Learned estimates of DFT results (not calculations).

Calculations on trigonal ZrGa4C4 [P-3m1] with ML-r²SCAN (remark: without LO-TO splitting) yield a highest Γ-point phonon frequency of 772 1/cm.